Surrogate-model predictions

Crystal; Method; Remark; Work of separation [J/m²]
Fm-3m NdSe (100) on Immm V3B4 (112); ML-r²SCAN+rVV10; -; 2.1
P-1 HfZrO4 (001) [baddeleyite (001)] on Aem2 Bi2TeO5 (100); ML-r²SCAN+rVV10; -; 1
P6_3/mmc Pm (0001) on P6_3/mmc BN (0001); ML-r²SCAN+rVV10; this method failed a lab check: work of separation; 0.4
P6_422 TaSi2 (0001) on P-4m2 AlGaAs2 (100) [zincblende (110)]; ML-r²SCAN+rVV10; this method failed a lab check: work of separation; 1.7
I4/mcm Ni2B (211) on Cmc2_1 Mg2PN3 (100); ML-r²SCAN+rVV10; this method failed a lab check: work of separation; 1.7
Cmcm TlI (010) on P4_2/mnm ZnF2 (100); ML-r²SCAN+rVV10; -; 0.3
Fm-3m Pt (100) on P4/nmm LaCuOS (101); ML-r²SCAN+rVV10; this method failed a lab check: work of separation; 1.9
P-3m1 Sc2C(01-11) on Im-3m Nb(110); ML-r²SCAN+rVV10; -; 3